Estimated by a model fitted to DFT

| Crystal | Symmetry | Case | Method | Remark | Result |
|---|---|---|---|---|---|
| In0.5Ga0.5As, with In and Ga in alternate (001) planes (the real alloy is mostly random) | - | In_As-O_As complex | estimated HSE06 | shallow levels aren't counted | transition level above valence band (+1/0) 0.2 eV |
| cubic BN | - | complex of substitutional F on the N sublattice and Ga in place of one N atom | surrogate HSE06 | shallow levels aren't counted | ε(+3/+2) − E_V 0.34 eV |
| θ-Al2O3 | - | substitutional La on the Al site next to Ta substituting for Al | surrogate HSE06 | shallow levels aren't counted | E(+1/0) − E_VBM 4.93 eV |
| 4H-SiC | P63mc | Al on Si's site next to Cl on Si's site | surrogate HSE06 | shallow levels aren't counted | transition level above valence band (0/-1) 2.52 eV |